# Learned estimates of DFT results for materials that may not exist

Crystal, Theory, Remark, Result
film of a-Hf0.7Zr0.3O1.45N0.36 on Si, ML-r²SCAN with hybrid band edges, a learned potential made the glass; this method failed a lab check, conduction-band offset ΔE_c (Hf0.7Zr0.3O1.45N0.36 relative to Si) 0.99 eV
amorphous N0.7B0.3O2.2 on GaN, ML-r²SCAN with hybrid band edges, a learned potential made the glass; this method failed a lab check, conduction-band offset ΔE_c (N0.7B0.3O2.2 relative to GaN) 2.74 eV
film of a-Ga0.9Mg0.1O1.45 on In2AsP, ML-r²SCAN with hybrid band edges, a learned potential made the glass; this method failed a lab check, conduction-band offset ΔE_c (Ga0.9Mg0.1O1.45 relative to In2AsP) 0.97 eV
film of a-Si0.7Pr0.3O1.85 on InGaAs2, ML-r²SCAN with hybrid band edges, a learned potential made the glass; this method failed a lab check; 4f levels left out, conduction-band offset ΔE_c (Si0.7Pr0.3O1.85 relative to InGaAs2) 3.86 eV